Q: What does ML-r²SCAN with HSE06 band edges give for a barium-on-magnesium antisite defect in Ba2 Mg1 N2 (No. 139) (at the defect's most favorable μ limit) (remark: further charges may be stable)?
A: The energy of formation for net charge +1 with the electron chemical potential at the VBM is 1.58 eV.

Task: estimate the ML-r2SCAN result for As1 Mn1 Ti1 (No. 189).
Answer: spin polarization at the Fermi level -2 %

Task: estimate the ML-r2SCAN result for Cl1 Cs3 O1 (No. 221).
Answer: estimated volume deformation potential of the band gap a_V -1.46 eV

Q: What does ML-DD-r²SCANH with spin-orbit coupling give for In3 Mg1 Na1 P4 (No. 23)?
A: The DD-r²SCANH direct–fundamental gap difference E_g,dir − E_g is 0.000 eV.

Task: estimate the ML-r²SCAN, of the electrons alone, at long wavelengths result for K1 Pr1 Se4 Si1 (No. 131).
Answer: birefringence Δn 0.220

Task: estimate the ML-r²SCAN+rVV10 result for In1 Mg1 O2 (No. 71).
Answer: zero-point energy (ZPE) 57.3 meV/atom

Q: What does ML-r²SCAN+rVV10 give for La(111) on KCl(110) (rock salt structure) (remark: this method failed a lab check)?
A: The metal–substrate work of adhesion W_a (not exceeding 2σ_metal) is 0.476 J/m^2.

Q: What does ML-r2SCAN give for In2 Pt9 Sb1 (No. 123)?
A: The volume-specific absorption cross-section σ_abs/V of a small sphere in H₂O (700–1350 nm) is 2.29 μm²/μm³.

Task: estimate the ML-r2SCAN result for Au1 Ti4 Zn3 (No. 51).
Answer: Poisson's ratio ν 0.305

Q: What does ML-r²SCAN+U give for ZnNi2GaO6 (P1)?
A: The T_MFA is 79 K.

Q: What does ML-r2SCAN give for LaB3O6 (C2/c)?
A: The zero-point energy (ZPE) is 112 meV/atom.

Q: What does ML-r²SCAN with HSE06 band edges give for an interstitial hydrogen atom in Al1 N1 O2 Zn2 (No. 36) (at the defect's most favorable μ limit) (remark: further charges may be stable)?
A: The energy of formation for net charge -1 with the electron chemical potential at the VBM is 5.65 eV.